Compound, Space group, Case, Theory, Remark, Result
AgMn3Mg2, "R-3m, No. 166", -, ML-r2SCAN, -, shear modulus 43.3 GPa
amorphous Ga0.3Hf0.28Zn0.26Ca0.16O1.43, -, -, ML-r2SCAN+rVV10, a learned potential made the glass, dens. 6.27 g/cm^3
Cu2SeO5, "I4mm, No. 107", -, ML-HSE06, -, formation energy from the elements -0.59 eV per atom
Zr3Ag3S8, "R-3m, No. 166", -, ML-r2SCAN, -, formation energy from the elements -1.16 eV per atom
CsInBi2W2O11, P-1, -, ML-HSE06, -, high-frequency dielectric constant 4.11
CaAu5/Ga2AsSb(001) Schottky junction, -, -, ML-r2SCAN, -, interfacial energy σ 0.12 J/m²
Ba3Ca2Mg2Si6Ag11, "R3, No. 146", -, ML-r2SCAN, -, shear modulus 27.7 GPa
AlAgSi2As4, "I-4, No. 82", -, ML-DD-RSH-CAM with spin-orbit coupling, -, predicted bandgap energy 1.47 eV
(0001) Tl2Zr3B4 surface, "P-3m1, No. 164", -, ML-r2SCAN+rVV10, -, WF 4.39 eV
TaCr2CsS3, "P21/m, No. 11", -, ML-r2SCAN+rVV10, -, K0 38.6 GPa
In0.5Ga0.5As0.3125P0.6875/In0.6875Al0.25Ga0.0625P on AlP(001), -, -, ML-HSE06 + SOC, this method failed a lab check, barrier height for holes going from In0.5Ga0.5As0.3125P0.6875 to In0.6875Al0.25Ga0.0625P 0.31 eV
HgAu2Pd8, "C2/m, No. 12", -, ML-r2SCAN, -, predicted bandgap energy 0.00 eV
(1 1 0) AlLu3C surface, "Pm-3m, No. 221", -, ML-r2SCAN, -, WF 2.47 eV
orthorhombic lanthanum yttrium oxide (001)/cubic silicon(110) junction, -, -, ML-r2SCAN+rVV10, this method failed a lab check, interface separation energy 2.04 J/m²
Mn3CrTe8, R-3m, (0001) surface, ML-r2SCAN+rVV10, -, WF 5.12 eV
α-Pt2Si(101)/trigonal InSiTe3(0001) junction, -, -, ML-r2SCAN+rVV10, this method failed a lab check, interface separation energy 0.96 J/m²